* zinc (I41/amd, #141), dilute-limit Al incorporation: ML-DFT (r2SCAN) heat of solution with respect to the pure elemental solute 0.1 eV
* Bi2S3 (R-3m): ML-r2SCAN+rVV10 lattice contribution to the thermal conductivity at room temperature (directional average, single isotope per element, r2SCAN + BTE) 2.7 W/mK
* Al(111) on top of B-ended MoB2(0001) (rhombohedral MoB2 structure): ML-r2SCAN+rVV10 (remark: this method failed a lab check) work of separation 2.7 J m⁻²
* NaCrGeMo3Se2S7 (P21/m, #11): ML-r2SCAN+rVV10 electron effective mass 2.3 m₀